ML estimates for possibly hypothetical materials.

PbHf₀.₅Sn₀.₅O₃/SrSnO₃ grown on PbSnO₃(001) by an ML model of a dielectric-dependent hybrid + spin-orbit coupling (remark: this method failed a lab check) -> barrier height for electrons going from PbHf₀.₅Sn₀.₅O₃ to SrSnO₃ -0.61 eV
CuPd(110) on AlPO4(10−12) (berlinite structure) by ML-r2SCAN+rVV10 with HSE06 band edges -> E_c − E_F at the interface 3.23 eV
La9Zr12Ni2Rh16 (I-43m) by ML-r2SCAN -> formation enthalpy -0.70 eV atom⁻¹
Ag2CuNiCl6 (I4/m) by ML-r2SCAN -> effective mass of a hole (m*_h) 2.56 m₀